Estimated by a model fitted to DFT

{"compound": "hexagonal Sr(0001)/NaTl-type LiGa(110) interface", "method": "estimated r2SCAN+rVV10", "W_sep [J/m^2]": 1.26}
{"compound": "hexagonal TaSi2(10-10)/α-Ti3SiC2(0001) interface", "method": "estimated r2SCAN+rVV10", "W_sep [J/m^2]": 4.15}
{"compound": "orthorhombic Y4C5(100)/cubic Ti2C(111) interface", "method": "estimated r2SCAN+rVV10", "W_sep [J/m^2]": 2.45}
{"compound": "Ce(111)/BaO(001) interface", "method": "estimated r2SCAN+rVV10", "remark": "this method failed a lab check: a work of adhesion's change between two substrates", "W_sep [J/m^2]": 1.31}
{"compound": "Pnma YCrO3(110) on P2/c InTaO4(010)", "method": "estimated r2SCAN+rVV10", "W_sep [J/m^2]": 1.74}
{"compound": "hexagonal Mg(10-10)/orthorhombic Ag2GeO3(010) interface", "method": "estimated r2SCAN+rVV10", "remark": "this method failed a lab check: work of separation", "W_sep [J/m^2]": 2.33}
{"compound": "R-3m PtCoO2(01-12) on Im-3m Li(110)", "method": "estimated r2SCAN+rVV10", "W_sep [J/m^2]": 2.62}
{"compound": "Rh(001)/YVO4(110) interface", "method": "estimated r2SCAN+rVV10", "remark": "this method failed a lab check: a work of adhesion's change between two substrates", "W_sep [J/m^2]": 1.32}
{"compound": "Sc(0001)/SrVO3(110) interface", "method": "estimated r2SCAN+rVV10", "remark": "this method has passed no lab check, and failed one on pairs that react", "W_sep [J/m^2]": 3.38}
{"compound": "bcc Ta(110)/cubic LaZn(110) interface", "method": "estimated r2SCAN+rVV10", "W_sep [J/m^2]": 2.9}
{"compound": "cubic Pd3Sn(111)/cubic SrTiO3(110) interface", "method": "estimated r2SCAN+rVV10", "remark": "this method failed a lab check: work of separation", "W_sep [J/m^2]": 0.88}
{"compound": "AlB2-type YSi2(11-20)/trigonal TiSe2(0001) interface", "method": "estimated r2SCAN+rVV10", "W_sep [J/m^2]": 0.67}
{"compound": "rhombohedral Bi2Te3(0001)/rhombohedral ZnTiO3(0001) interface", "method": "estimated r2SCAN+rVV10", "W_sep [J/m^2]": 0.39}
{"compound": "CsCl-type YbIn(111)/cubic C(110) interface", "method": "estimated r2SCAN+rVV10", "remark": "this method failed a lab check: work of separation", "W_sep [J/m^2]": 2.75}
{"compound": "Pm-3m YZn(100) on P63/mmc CuScO2(11-20)", "method": "estimated r2SCAN+rVV10", "remark": "this method failed a lab check: work of separation", "W_sep [J/m^2]": 1.95}
{"compound": "R32 Ni3S2(10-11) on R-3 La4Ti3O12(10-14)", "method": "estimated r2SCAN+rVV10", "remark": "this method failed a lab check: work of separation", "W_sep [J/m^2]": 0.78}
{"compound": "P6/mmm SrAg5(11-21) on P63/m Nb3S4(10-10)", "method": "estimated r2SCAN+rVV10", "W_sep [J/m^2]": 1.39}
{"compound": "L21 Co2FeAl(110)/orthorhombic Pd2B(101) interface", "method": "estimated r2SCAN+rVV10", "W_sep [J/m^2]": 3.62}
{"compound": "orthorhombic BiTi8O7(010)/rhombohedral RbLaS2(0001) interface", "method": "estimated r2SCAN+rVV10", "remark": "this method failed a lab check: work of separation", "W_sep [J/m^2]": 0.47}
{"compound": "L12 HfIr3(100)/trigonal TiTe2(0001) interface", "method": "estimated r2SCAN+rVV10", "W_sep [J/m^2]": 1.95}
{"compound": "Pm-3n Nb3Au(110) on I41/a BaMoO4(101)", "method": "estimated r2SCAN+rVV10", "remark": "this method failed a lab check: work of separation", "W_sep [J/m^2]": 1.37}
{"compound": "orthorhombic PtGe(101)/tetragonal TlInTe2(110) interface", "method": "estimated r2SCAN+rVV10", "remark": "this method failed a lab check: work of separation", "W_sep [J/m^2]": 1.12}
{"compound": "tetragonal LaOBr(001)/cubic ScF3(110) interface", "method": "estimated r2SCAN+rVV10", "W_sep [J/m^2]": 0.61}
{"compound": "orthorhombic ScGe2(010)/tetragonal TmOI(001) interface", "method": "estimated r2SCAN+rVV10", "remark": "this method failed a lab check: work of separation", "W_sep [J/m^2]": 0.79}